Properties predicted by machine learning (not calculations):

Within ML-r2SCAN with HSE06 band edges, the LaPb3–ZnO (10-10) interface (remark: this method failed a lab check) is found to have an electron barrier of -0.3 eV.

Within ML-r2SCAN with HSE06 band edges, the V3Sb–CdS (000-1) interface (remark: this method failed a lab check) is found to have an electron barrier of 0.4 eV.

Within ML-r2SCAN with HSE06 band edges, the BaSi6–Si (110) interface (remark: this method failed a lab check) is found to have an electron barrier of 0.7 eV.

the Pt2Ge–AlGaSb2 (001) interface was studied in ML-r2SCAN with HSE06 band edges (remark: this method failed a lab check), where its electron barrier equals 0.5 eV.